Machine-learning estimates, not calculations

We ran ML-predicted HSE06 on Hf on Ga's site next to Mg on Ga's site in wurtzite GaN (P63mc) and found that its binding energy of the complex (positive if bound) for E_F at midgap is 0.54 eV. When interstitial Ga next to a C interstitial defect in beta-Ga2O3 is calculated with ML-HSE06 (remark: shallow levels aren't counted), the (5+/4+) CTL above the VBM is 1.66 eV.